Machine-learning estimates, not calculations

HfO2 (space group P21/c), Fe migration by the vacancy mechanism, monoclinic, on Hf's site, paired with a vacancy of Hf, charge -3
functional: ML-HSE06
rate-limiting migration barrier: 3.11 eV

α-quartz SiO2 (space group P3221), substitutional Hf on the Si site next to Te on the O sublattice
functional: ML-HSE06
binding energy with the Fermi level at mid-gap: 0.44 eV

wurtzite ZnO, titanium replacing a zinc atom paired with a zinc interstitial
functional: ML-estimated HSE06
charge-neutral pair binding energy: -0.06 eV

rutile TiO2 (space group P42/mnm), V_O defect in the first coordination shell of substitutional Te on the O site
functional: ML-HSE06
remark: shallow levels aren't counted
position of the +6/+4 level above the VBM: 0.91 eV

bixbyite In2O3, single O interstitial as a nearest neighbour of C substituting for In
functional: ML-estimated HSE06
remark: shallow levels aren't counted
transition level above valence band (+1/-1): 2.05 eV

wurtzite AlN, 1NN complex of a single H interstitial with the Lu-on-Al substitution
functional: estimated HSE06
remark: shallow levels aren't counted
(+1/-1) level measured from the valence band maximum: 3.3 eV

tetragonal GeO2, complex of the H_i defect and Y on the Ge sublattice at nearest-neighbour separation
functional: ML-HSE06
remark: shallow levels aren't counted
+1/0 charge-state transition energy above the VBM: 0.35 eV

bulk 2H-MoS2, H atom at an interstitial site [-1]
functional: ML-r2SCAN
migration barrier: 0.7 eV

alpha-Al2O3, nearest-neighbour pair of Be substituting for Al and Ti on the Al sublattice
functional: ML-HSE06
binding energy (Fermi level at mid-gap): 0.77 eV

monoclinic ZrO2, Sn substituting for Zr paired with the N-on-O substitution at nearest-neighbour distance
functional: surrogate HSE06
remark: shallow levels aren't counted
transition level above valence band (+3/+2): 1.7 eV

zinc-blende ZnSe, interstitial La atom with charge +3
functional: ML-estimated HSE06
activation energy for migration: 1.47 eV

rock-salt MgO, nearest-neighbour configuration of the Na_i defect and F occupying one O site
functional: ML-estimated HSE06
remark: shallow levels aren't counted
+2/0 charge-state transition energy above the VBM: 6.13 eV

Si2N2O (space group Cmc21), migration of interstitial argon, orthorhombic, charge -2
functional: ML-predicted r2SCAN
diffusion barrier: 1.09 eV

BeO (space group P63mc), Sr migration by the vacancy mechanism, wurtzite, on Be's site, paired with a vacancy of Be, charge -2
functional: estimated r2SCAN
diffusion barrier: 2.88 eV

YF3, Pd on interstitial sites with charge +3, orthorhombic
functional: ML-HSE06
migration barrier: 2.02 eV

hafnon, HfSiO4, Sb atom occupying a Si site next to a vacancy on the Si site
functional: ML-predicted HSE06
remark: shallow levels aren't counted
transition level above valence band (+1/0): 2.03 eV

4H-SiC (space group P63mc), complex of substitutional Pd on the C sublattice and a vacant Si site
functional: ML-HSE06
binding energy of the -2 complex: 4.76 eV

tungstenite (WS2) (space group P63/mmc), one Se atom in place of a host S atom directly beside Cl at a site normally held by S
functional: ML-predicted HSE06
binding energy (positive if they attract) (Cl_S(0) + Se_S(0) → Cl_S–Se_S(0)): -0.04 eV

diamond cubic Si (space group Fd-3m), vacancy of Si next to interstitial vanadium (V, which isn't a vacancy)
functional: surrogate hybrid DFT (HSE06)
binding energy (neutral defects, > 0 is attractive): 3.05 eV

SnO2, Sc_i(+1), rutile
functional: estimated HSE06
migration barrier: 0.95 eV

cubic BN, Si occupying one B site immediately neighbouring the Li-on-B substitution
functional: surrogate HSE06
energy released by the reaction Li_B(0) + Si_B(+1) → Li_B–Si_B(+1): 0.55 eV

bixbyite Sc2O3, substitutional Li on the Sc sublattice next to a H atom at an interstitial site
functional: surrogate HSE06
defect-pair binding energy for Li_Sc(-1) + H_i(+1) → Li_Sc–H_i(0): 0.97 eV

wurtzite GaN (space group P63mc), O atom at an interstitial site beside a Be interstitial
functional: ML-predicted HSE06
remark: shallow levels aren't counted
(+2/0) level measured from the valence band maximum: 1.61 eV

monoclinic Ga2O3, nearest-neighbor pair of a cobalt interstitial and a zirconium atom occupying a gallium site
functional: ML-HSE06
remark: shallow levels aren't counted
thermodynamic +3/+2 level above the valence band: 2.09 eV